Surrogate-model predictions for possibly hypothetical materials (not calculations)

1. sodium tetratungstate (Na2W4O13) (P2_1, No. 4), Nb substitutional on W, at the chemical potential limit most favorable to the defect: ML-r2SCAN with HSE06 band edges (remark: further charges may be stable) formation energy with Fermi level in mid gap 1.32 eV
2. AsClEuO2 (P2_1/m, No. 11), Cl antisite on the Eu site, at the chemical potential limit most favorable to the defect: ML-r2SCAN with HSE06 band edges (remark: further charges may be stable) formation energy with Fermi level in mid gap 1.25 eV
3. BaGa3N3O (P1, No. 1), Rh substitutional on Ga: an ML model of the study of a defect (r2SCAN, against HSE06's band edges) (remark: further charges may be stable) defect's formation energy in mid-gap, under the growth that favours it 4.16 eV
4. CeFe4P12 (Im-3), Ge on P's site, in the growth that favours it most: ML-r2SCAN with HSE06 band edges (remark: further charges may be stable) formation energy with Fermi level in mid gap 0.73 eV